Estimates, from a fitted model

# ML-estimated band gap [eV]
TaIrGe0.8Si0.2 (F-43m): 1.60
Ag1 Br1 In2 O3: 2.36
Cu1.8Ag0.2ZnSnS4: 1.49
SnP2H16C6I2 (P-1): 2.95
Ag1 S2 Sc1: 2.07
As1 Ge1 Pt1: 0.71
Sr2Ca2P2O: 1.80
Ag2 Hg1 S4 Si1: 2.20
Ba1 O6 Sc2 Sn1: 4.14
Al0.3Au0.7Sb2S4Br: 1.62
Ag2ZnSiTe4: 1.60
S0.01SrSe0.99: 3.93
Mg2Si0.1Ge0.9S4: 3.21
Y3.4Pr0.6TiSe4O4: 0.34
Li3 Sb1 Se3 (P213): 2.03
Ba3Cu2Br0.85Cl1.15O4: 1.77
FeCoS2: 0.68
AgGa0.8In0.2Al4S8: 3.28
La1 Mg1 O1 P1: 2.11
Cd0.97Al0.03O (Fm-3m): 2.61
Tb4GaSb0.98Gd0.02S9: 2.25
Cr1 Ga1 O6 Tm2: 3.34
Ba1.724H2.447F0.05Cl0.95: 3.22
Bi4 K1 O12 V3: 1.64